Predictions of a model fitted to DFT (not calculations):

A neutral O vacancy in K4HfO4 in P42/nmc was studied in ML-r2SCAN+rVV10, where its change in total cell magnetization due to one vacancy equals 0.004 Bohr magnetons. The v_{Sc}^0 defect in Al2 Co3 Sc1 in P-3m1 was studied in ML-r²SCAN, where its change in total cell magnetization due to one vacancy equals 0.246 Bohr magnetons. A neutral Se vacancy in Tl2HgSiSe4 in I-42m was studied in ML-r2SCAN+rVV10, where its change in total cell magnetization due to one vacancy equals 0.001 Bohr magnetons. The v_{S}^0 defect in ordered SrSe0.25S0.75 in P-1 was studied in ML-r²SCAN, where its change in total cell magnetization due to one vacancy equals 0.009 Bohr magnetons. A neutral Ca vacancy in Ca2Au6Ga3 in P-62m was studied in ML-r²SCAN, where its change in total cell magnetization due to one vacancy equals 0.000 Bohr magnetons. The v_{Zn}^0 defect in Cu4 Zn4 Zr3 in Immm was studied in ML-r²SCAN, where its change in total cell magnetization due to one vacancy equals 0.000 Bohr magnetons. The v_{Ge}^0 defect in Ag1 Ga1 Ge1 Mg2 Pd1 in P4/mmm was studied in ML-r2SCAN+rVV10, where its change in total cell magnetization due to one vacancy equals -0.001 Bohr magnetons. A neutral Pt vacancy in PtYSb6 in C2/m was studied in ML-r2SCAN+rVV10, where its change in total cell magnetization due to one vacancy equals -0.002 Bohr magnetons. Within ML-r2SCAN+rVV10, a neutral Zr vacancy in Zr15Sn2Hg2Sb in P42/m is found to have a change in total cell magnetization due to one vacancy of 0.000 Bohr magnetons. Within ML-r²SCAN, the v_{Tb}^0 defect in Au1 Ge2 Tb1 in Pnma (remark: 4f moments left out) is found to have a change in total cell magnetization due to one vacancy of 0.000 Bohr magnetons. The v_{N}^0 defect in Al2 Gd1 N6 Y3 in P1 was studied in ML-r²SCAN, where its change in total cell magnetization due to one vacancy equals 0.877 Bohr magnetons. Within ML-r²SCAN, the v_{O}^0 defect in O16 Ru3 Ta5 in P-421m is found to have a change in total cell magnetization due to one vacancy of -0.015 Bohr magnetons.